Learned estimates of DFT results for real and hypothetical materials (not calculations)

ML-HSE06 + spin-orbit coupling predicts that the junction between Ge and Hg0.1875Zn0.1875Mg0.625S0.625Se0.375, strained to Si0.25Ge0.75 (001) (remark: this method failed a lab check) has a hole barrier from the first layer into the second of 2.0 eV.